Surrogate-model predictions

YAg(100)/t-ZrO2(100) interface
functional: ML-predicted r2SCAN+rVV10
remark: this method failed a lab check: work of separation
separation work: 2.5 J/m²

LiZn(100)/KF(100) interface
functional: ML-predicted r2SCAN+rVV10
remark: this method failed a lab check: work of separation
separation work: 0.4 J/m²

RbAu(110)/B(11-20) interface
functional: ML-predicted r2SCAN+rVV10
separation work: 1.3 J/m²

Cu2GeTe3(010)/FePt(101) interface
functional: ML-predicted r2SCAN+rVV10
separation work: 1.6 J/m²

ZrGe(010)/MgF2(101) interface
functional: ML-predicted r2SCAN+rVV10
remark: this method failed a lab check: work of separation
separation work: 0.7 J/m²

MoC(11-20)/NbAs(001) interface
functional: ML-predicted r2SCAN+rVV10
separation work: 4.6 J/m²

RuAl(110)/valentinite-type Sb2O3(100)
functional: ML-predicted r2SCAN+rVV10
remark: this method failed a lab check: a work of adhesion's change between two substrates
ideal work of separation (W_sep): 0.8 J/m²

NbAs(001)/Ta5Si3(110) interface
functional: ML-predicted r2SCAN+rVV10
separation work: 5.4 J/m²